# Neural-network predictions for known or invented materials

ML-r²SCAN run on KPtPaS3 in Cmcm, at 300 K finished: isotopically pure lattice thermal conductivity = 1.5 W/(m K)
ML-r²SCAN run on CaTb2Se4 in P2/m, at 300 K finished: isotopically pure lattice thermal conductivity = 4 W/(m K)